Surrogate-model predictions

Ta migration by the interstitial mechanism in ZnS (F-43m) (zinc-blende, charge +4) was studied in ML-predicted r2SCAN, where its migration barrier equals 1.55 eV.
A Si–Ca defect pair (Si_Ge–Ca_Ge) in diamond-cubic germanium (Fd-3m, cubic) was studied in surrogate HSE06, where its binding energy (positive if they attract) (between neutral defects) equals 0.19 eV.
Within ML-estimated HSE06, a Mg–As defect pair (Mg_Ge–As_O) in alpha-quartz germanium(IV) oxide (remark: shallow levels aren't counted) is found to have a transition level below conduction band (+1/0) of 2.02 eV.
Within estimated HSE06, a Ga–C defect pair (Ga_Sn–C_Sn) in rutile tin(IV) oxide (P42/mnm, tetragonal) is found to have a binding energy (positive if they attract) (C_Sn(+1) + Ga_Sn(0) → C_Sn–Ga_Sn(+1)) of 0.97 eV.
A H–Mo defect pair (H_i–Mo_In) in bixbyite diindium trioxide (Ia-3, cubic) was studied in surrogate HSE06, where its binding energy (positive if they attract) (Mo_In(+3) + H_i(+1) → Mo_In–H_i(+4)) equals -0.93 eV.
An O–Cl defect pair (O_N–Cl_N) in h-boron nitride (P63/mmc, hexagonal) was studied in surrogate HSE06, where its binding energy (positive if they attract) (between neutral defects) equals 1.1 eV.
A Lu–Ge defect pair (Lu_C–Ge_C) in 4H-carborundum was studied in estimated HSE06 (remark: shallow levels aren't counted), where its transition level above valence band (+3/+2) equals 0.33 eV.
Hf on Si's site next to Sc on Si's site in α-quartz SiO2 (P3221) was studied in estimated HSE06 (remark: shallow levels aren't counted), where its transition level above valence band (0/-1) equals 1.92 eV.
A Cr–Te defect pair (Cr_i–Te_Si) in elemental silicon-I was studied in ML-predicted HSE06 (remark: shallow levels aren't counted), where its transition level above valence band (+2/+1) equals 0.47 eV.
Within ML-HSE06, Ga on Zn's site next to Ge on Zn's site in wurtzite ZnO (P63mc) is found to have a binding energy (positive if they attract) (Ga_Zn(+1) + Ge_Zn(+1) → Ga_Zn–Ge_Zn(+2)) of -0.53 eV.
Within ML-estimated HSE06, a vacancy–N defect pair (V_O–N_O) in baddeleyite-type hafnium(IV) oxide is found to have a binding energy (positive if they attract) (N_O(-1) + v_O(0) → N_O–v_O(-1)) of 0.08 eV.
Within estimated HSE06, a vacancy–Fe defect pair (V_N–Fe_Si) in β-trisilicon tetranitride is found to have a binding energy (positive if they attract) (between neutral defects) of 3.83 eV.